# Surrogate-model predictions (not simulated directly)

Task: estimate the ML-r²SCAN result for CaCu3Ti (space group R3c).
Answer: unscreened intraband plasma energy 2.8 eV

Task: estimate the ML-r²SCAN result for ZnRu7 (space group Fm-3m).
Answer: luminous transmittance of a 10 nm thick film 9 %

Task: estimate the ML-r2SCAN with HSE06 band edges result for substitutional chromium on the copper site (Cr_Cu) in AgCu2PS4 (space group Pmn2_1) (in the growth that favours it most) (remark: further charges may be stable).
Answer: formation energy at the VBM for charge state +2 1.3 eV

Q: What does ML-r²SCAN give for FeFPt2 (space group P4/mmm)?
A: The total density of states (TDOS) at E_F is 0.47 per eV per atom.

Task: estimate the ML-r2SCAN+rVV10 result for Ag2CdSnTeSe3 (space group Cm).
Answer: F_vib(600 K) -239 meV per atom

Task: estimate the ML-r²SCAN result for Ti3Hf2Si4 (space group P4/nmm).
Answer: modulus of elasticity 258 GPa

Task: estimate the ML-r2SCAN+rVV10 result for Al2S2Se (space group Cc).
Answer: phonon cut-off frequency ν_max 538 cm⁻¹

Q: What does ML-HSE give for the (0 1 1) facet of Na4Zn3S5 (space group Pnma) (from the bulk band edges)?
A: The CBM depth below vacuum is 1.9 eV.

Task: estimate the ML-r²SCAN result for La2IrReAs2O2 (space group Fdd2).
Answer: reflectivity for light of wavelength 633 nm 38 %

Q: What does ML-r²SCAN give for Zn2GeSiAs4 (space group I-4)?
A: The electron polaron coupling constant α is 0.08.

Task: estimate the ML-r²SCAN result for NaH2AsO4 (space group Pna21).
Answer: average acoustic velocity 2.7 km s⁻¹

Q: What does ML-r2SCAN+rVV10 give for the (1 1 0) facet of CuSn2SbSe2 (space group I-4)?
A: The predicted forbidden gap width at the crystal surface is 0.1 eV.

Task: estimate the ML-r2SCAN+rVV10 result for Bi(SbO3)(SeO3) (space group C2/c).
Answer: κ_min 0.9 W/m-K

Task: estimate the ML-r²SCAN result for CuZn2AlSe4 (space group I-42m).
Answer: total IR intensity 1636 km/mol

Q: What does ML-r²SCAN give for AgMgScF6 (space group P-31c)?
A: The conduction-band effective mass parallel to the ab plane is 0.7 m_0.

Task: estimate the ML-r²SCAN result for Mn4Pr3Ge4 (space group Immm).
Answer: C66 69 GPa

Q: What does ML-r2SCAN+U shifted to the HSE06 gap give for K2NiF5 (space group P4/mmm)?
A: The n at 589 nm is 1.5.

Q: What does ML-r2SCAN+rVV10 give for Na2ReBr5Cl (space group I4mm)?
A: The predicted minimum direct band gap is 1.7 eV.

Q: What does ML-r²SCAN give for Ca2Cu3Pt2 (space group Cmmm)?
A: The plasmonic quality factor −ε_1/ε_2 at 633 nm is 0.2.

Task: estimate the ML-r²SCAN result for Ta4CS5 (space group C2/m).
Answer: rms Fermi velocity ⟨v_F²⟩^(1/2) 5.1 ×10⁵ m/s

Task: estimate the ML-r²SCAN result for ScAuGe (space group P6_3/mmc).
Answer: imaginary part of the dielectric constant due to interband transitions at 0.5 eV 33

Q: What does ML-r2SCAN+rVV10 give for SrMg2As2 (10-11) [P-3m1] grown on ZrO2 (001) [P4_2/nmc]?
A: The shortest interatomic distance across the interface is 2.0 Å.

Task: estimate the ML-r2SCAN+U result for Sc2Ca4O9 (space group P2/c).
Answer: specific isochoric heat capacity c_v at T = 298 K 0.76 J/g·K

Q: What does ML-r²SCAN give for MnAlCu (space group I4mm)?
A: The imaginary part of the dielectric constant due to interband transitions at 1.5 eV is 20.

Task: estimate the ML-r2SCAN+rVV10 result for IrSi (101) [Pnma] grown on MgB2 (10-11) [P6/mmm].
Answer: shortest interatomic distance across the interface 2.0 Å

Task: estimate the ML-r2SCAN+rVV10 and r2SCAN result for BaCa5S6 (space group C2/m).
Answer: polaronic hole mass 1.2 m_0

Task: estimate the ML-r²SCAN result for Ba6Si6Ni3Te14S7 (space group P-42_1m).
Answer: predicted volume deformation potential of the minimum direct band gap 1.1 eV

Q: What does ML-r²SCAN give for Hf9Sn2Ge (space group P4/mmm)?
A: The figure of merit ρλ along the optimal transport axis is 16 ×10⁻¹⁶ Ω m².

Q: What does ML-r²SCAN give for Y6WTe2Se3 (space group C2/m)?
A: The imaginary part of the dielectric constant due to interband transitions at 5 eV is 8.2.

Task: estimate the ML-r2SCAN+rVV10 result for amorphous In51Mg25Si14Mo10 oxide (remark: a learned potential made the glass).
Answer: average cation coordination 5.2

Task: estimate the ML-r2SCAN+rVV10 result for Sc5S6 (space group C2/m).
Answer: energy of cohesion 5.8 eV/atom

Task: estimate the ML-r²SCAN result for Sc2VIr5B2 (space group P4/mbm).
Answer: C66 145 GPa